Output of a DFT surrogate for known or invented materials:

Ge54S34Te12 glass by ML-r2SCAN with HSE06's shift (remark: a learned potential made the glass; this method failed a lab check) → predicted Tauc gap energy ET 0.56 eV
Si0.54Ge0.26B0.16Zr0.04O1.92 glass by ML-r2SCAN with HSE06's shift (remark: a learned potential made the glass; this method failed a lab check) → predicted Tauc gap energy ET 6.12 eV
P0.5Si0.29Sr0.21O2.04 glass by ML-r2SCAN with HSE06's shift (remark: a learned potential made the glass; this method failed a lab check) → predicted Tauc gap energy ET 7.28 eV
SiHfSrBOxNy glass (Si:Hf:Sr:B = 74:12:7:7, O:N = 70:30) by ML-r2SCAN with HSE06's shift (remark: a learned potential made the glass; this method failed a lab check) → predicted Tauc gap energy ET 4.75 eV